Task: estimate the ML-DD-RSH-CAM result for N on Li's site in Li2SnN2 (I-42d) (remark: further charges may be stable).
Answer: transition level above valence band (0/-1) 2.8 eV

Q: What does an ML model of a dielectric-dependent hybrid+SOC give for the β-(Al<sub>0.75</sub>In<sub>0.25</sub>)<sub>2</sub>O<sub>3</sub>–β-Al<sub>0.75</sub>In<sub>0.5</sub>Ga<sub>0.75</sub>O<sub>3</sub> heterointerface grown on β-Al<sub>1.5</sub>Ga<sub>0.5</sub>O<sub>3</sub>(010) (remark: this method failed a lab check)?
A: The hole barrier from the first layer into the second is -0.3 eV.

Q: What does ML-HSE06 give for a-Si<sub>0.36</sub>Y<sub>0.34</sub>Sc<sub>0.16</sub>Al<sub>0.14</sub>O<sub>1.68</sub> (remark: a learned potential made the glass)?
A: The estimated gap with tail states is 5.6 eV.

Task: estimate the ML-r²SCAN result for a Va<sub>Sn</sub> (q = 0) center in monoclinic Co1 Sc4 Sn1 (C2/c) (Sn-rich).
Answer: formation energy 3.0 eV

Q: What does ML-r²SCAN give for the TiSi<sub>2</sub>/GaSb(100) contact?
A: The interface energy is 1.3 J/m².

Q: What does ML-r²SCAN give for the (211) surface of MgSrZn2O4 (I-42m) (from the bulk band edges)?
A: The ionization potential is 5.1 eV.

Task: estimate the ML-r²SCAN result for the SrTi/amorphous ZrO<sub>2</sub> interface, interfacial oxygen 2 nm⁻² (remark: a learned potential made the glass; this method failed a lab check).
Answer: effective work function 3.5 eV

Q: What does ML-r²SCAN give for the TaTl/amorphous SiO<sub>2</sub> interface (remark: a learned potential made the glass)?
A: The unrelaxed work of separation is 0.2 J/m².